Machine-learning estimates, not calculations

estimated HSE06 run on In0.5Ga0.5As, with In and Ga in alternate (001) planes (the real alloy is mostly random), nearest-neighbor pair of a Mg atom occupying an In site and F in place of one As atom finished: complex binding energy, F_As(+2) + Mg_In(-1) → F_As–Mg_In(+1) = 1.14 eV
ML-predicted HSE06 run on germanium, F on Ge's site next to interstitial Fe finished: binding energy (positive if they attract) (F_Ge(0) + Fe_i(0) → F_Ge–Fe_i(0)) = 1.35 eV
ML-HSE06 run on theta-Al2O3 (C2/m), Ga on the Al site paired with a Zr atom occupying an Al site finished: binding energy for E_F pinned at mid-gap = 0.02 eV
surrogate HSE06 run on zinc-blende GaAs, nearest-neighbor pair of zirconium in place of one gallium atom and a Se_As substitution finished: binding energy (positive if they attract) (Se_As(+1) + Zr_Ga(+1) → Se_As–Zr_Ga(+2)) = -0.33 eV
ML-HSE06 run on baddeleyite (ZrO2), single H interstitial with interstitial Cl as its nearest neighbour finished: charge-neutral pair binding energy = 2.14 eV
surrogate HSE06 run on diamond cubic Si, Fe interstitial as a nearest neighbour of one Na atom in an interstitial position finished: binding energy evaluated at the valence band's top = -0.25 eV
ML-predicted HSE06 run on β-Si3N4, Be on Si's site next to Ti on Si's site finished: pair binding energy at total charge -3 = -0.98 eV
ML-HSE06 run on polar orthorhombic HfO2, Cu occupying one Hf site and the K interstitial on neighbouring sites finished: binding energy (positive if they attract) (Cu_Hf(0) + K_i(+1) → Cu_Hf–K_i(+1)) = 0.91 eV